Estimated by a model fitted to DFT

With ML-estimated HSE06 hybrid DFT, we obtain for a pair made of a Be-for-Hf substitution and a Ti-for-Hf substitution (BeHf–TiHf) in monoclinic hafnia (remark: shallow levels aren't counted) a (-2/-3) level relative to the valence band maximum of 4.26 eV.
With ML-predicted HSE06 hybrid DFT, we obtain for a pair made of a Ca-for-Si substitution and a P-for-Si substitution (CaSi–PSi) in sinoite (disilicon dinitride oxide) (remark: shallow levels aren't counted) a (-1/-3) level relative to the valence band maximum of 5.86 eV.
With ML-estimated HSE06 hybrid DFT, we obtain for a pair made of an Au substitutional and a Sn substitutional (AuSi–SnSi) in silicon (remark: shallow levels aren't counted) a (0/-1) level relative to the valence band maximum of 0.67 eV.
With ML-predicted HSE06 hybrid DFT, we obtain for a pair made of a Sb-for-Si substitution and a Zr-for-Si substitution (SbSi–ZrSi) in β-silicon nitride (remark: shallow levels aren't counted) a (-2/-3) level relative to the valence band maximum of 5.24 eV.